## K$_{2}$MnIr$_{2}$S$_{6}$ (space group C2/m, monoclinic)
ML-r2SCAN meta-GGA results
electron effective mass m*: 3.6 m_e

## Mg$_{2}$CoSn$_{4}$Pd$_{15}$ (space group P4/mmm, tetragonal)
ML-r2SCAN meta-GGA results
predicted electronic band gap: 0.00 eV

## AuSn on AlSb(110)
ML-r2SCAN meta-GGA results
interface energy per unit area: 0.47 J m⁻²

## Ta$_{2}$OsIr (space group P4/mmm, tetragonal)
ML-r2SCAN meta-GGA results
shear modulus: 100 GPa

## CsK$_{7}$Se$_{4}$O$_{12}$ (space group P1, triclinic), C$_\text{O}$ defect
ML-r²SCAN with HSE06 band edges results
remark: further charges may be stable
(0/-1) level relative to the valence band maximum: 3.81 eV

## Ti$_{2}$WN$_{3}$ (space group Imm2, orthorhombic), (010) surface
ML-r2SCAN meta-GGA results
work function φ: 3.15 eV

## K$_{2}$(IO$_{3}$)$_{3}$ (space group P$\bar{1}$, triclinic)
ML-r2SCAN meta-GGA results
B$_{0}$: 24.6 GPa

## Sr4TiIr2O12 (space group P63mc), (11-20) surface
ML-r2SCAN meta-GGA results
surface energy per unit area: 0.91 J m⁻²

## Mo(110) deposited on In$_{2}$O$_{3}$(0001) (corundum type)
ML-r²SCAN+rVV10 with HSE06 band edges results
electron Schottky barrier: -0.71 eV

## Rb₂La₂CeSe₆ (space group Cc)
ML-r²SCAN+rVV10 results
hole effective mass: 2.61 m_e

## SrMgCu(PO$_{4}$)$_{2}$ (space group P$\bar{1}$, triclinic)
ML-r²SCAN+U and HSE06 results
static ε$_{r}$: 8.1

## amorphous SiO2/HfO2 with an oxide layer of 50% Ag and 50% Ti
ML-r2SCAN meta-GGA results
remark: a learned potential made the glass; this method failed a lab check; the HfO2 is largely crystalline
V$_{t}$ shift: -0.639 V

## ZrP2S6 (space group P42/m), Cl on S's site
ML-HSE06 hybrid DFT results
remark: further charges may be stable
(+1/0) level relative to the valence band maximum: 1.69 eV

## Rb$_{3}$Ag$_{2}$GaS$_{4}$ (space group Pna2$_{1}$, orthorhombic)
ML-r²SCAN and r²SCAN+rVV10 results
ε$_{inf}$: 4.19

## BeTl2CuSi2SbS8 (space group I-4)
ML-r2SCAN meta-GGA results
predicted electronic band gap: 1.79 eV

## La3Lu6InSe15 (space group P1)
ML-r²SCAN+rVV10 results
isotopically pure average lattice thermal conductivity at 300 K (r2SCAN, BTE): 1.22 W/(m K)

## YAl (space group P2$_{1}$3, cubic), (100) surface
ML-RPBE results
ΔE_C (RPBE): 1.70 eV

## amorphous SiO$_{2}$/HfO$_{2}$ gate stack with 75% Ra–25% Sr oxide dipole layer
ML-r2SCAN meta-GGA results
remark: a learned potential made the glass; this method failed a lab check; the HfO2 is largely crystalline
V$_{t}$ shift: -1.187 V

## In3Bi5O12 (space group I-43m)
ML-r2SCAN meta-GGA results
hole effective mass: 6.2 m_e

## ReGeSe (space group P21/c)
ML-r2SCAN meta-GGA results
E$_{form}$: -0.12 eV/atom

## K$_{2}$MnGeTe$_{2}$S$_{2}$ (space group C2, monoclinic), for T = 300 K
ML-r2SCAN meta-GGA results
lattice contribution to thermal conductivity in the isotopically pure limit: 0.59 W/(m K)

## Sr$_{2}$PdO$_{3}$ (space group Immm, orthorhombic), (001) surface
ML-r2SCAN meta-GGA results
surface energy per unit area: 0.73 J m⁻²

## Ti(0001) deposited on Hf-terminated orthorhombic perovskite-structured SrHfO$_{3}$(010)
ML-r²SCAN+rVV10 with HSE06 band edges results
electron Schottky barrier: 1.45 eV

## amorphous SiBLiO$_{x}$ (Si:B:Li = 52:35:13)
ML-r2SCAN meta-GGA results
remark: a learned potential made the glass
low-frequency dielectric constant: 4.26